Estimates for ideal, clean interfaces

| compound | theory | remark | work of separation [J/m²] |
|---|---|---|---|
| rhombohedral RbTbSe2(0001)/zircon-type GdVO4(100) interface | ML-estimated r2SCAN+rVV10 | - | 0.32 |
| hexagonal Na3As(10-10)/orthorhombic Rb2P3(001) interface | ML-estimated r2SCAN+rVV10 | - | 0.29 |
| tetragonal Ni2B(211)/cubic ZrRh3(110) interface | ML-estimated r2SCAN+rVV10 | - | 4.07 |
| α-V3S(100)/orthorhombic Nb3B4(001) interface | ML-estimated r2SCAN+rVV10 | - | 4.7 |
| orthorhombic TiSi(001)/hexagonal YGa2(11-20) interface | ML-estimated r2SCAN+rVV10 | - | 2.22 |
| P63/mmc NbSe2(0001) on P63/mmc Mg(10-11) | ML-estimated r2SCAN+rVV10 | - | 1.48 |
| tetragonal TaTe4(100)/tetragonal CuGaSe2(110) interface | ML-estimated r2SCAN+rVV10 | this method failed a lab check: work of separation | 0.27 |
| tetragonal FePt(001)/tetragonal CaO2(001) interface | ML-estimated r2SCAN+rVV10 | this method failed a lab check: work of separation | 4.94 |
| tetragonal Nb3Si2(100)/cubic Laves phase HfMo2(100) interface | ML-estimated r2SCAN+rVV10 | - | 4.79 |
| orthorhombic V2C(010)/CaCu5-type ThIr5(11-21) interface | ML-estimated r2SCAN+rVV10 | - | 5.56 |
| P4/mmm FePd(101) on Fm-3m LaSb(100) | ML-estimated r2SCAN+rVV10 | - | 1.98 |
| hexagonal PtSn(10-10)/rhombohedral CsICl2(11-20) interface | ML-estimated r2SCAN+rVV10 | this method failed a lab check: work of separation | 0.34 |